Within ML-r²SCAN, Ga2MoNb2 in P-6m2, No. 187 is found to have a plasma energy ħω_p of 2.9 eV.

Within ML-r²SCAN, B2Hf20P3Sc10 in C2, No. 5 is found to have a plasma energy ħω_p of 1.4 eV.

CuHfTl2Y4 in R-3m, No. 166 was studied in ML-r²SCAN, where its plasma energy ħω_p equals 2.6 eV.

AuInMg6 in P4/mmm, No. 123 was studied in ML-r²SCAN, where its plasma energy ħω_p equals 6.9 eV.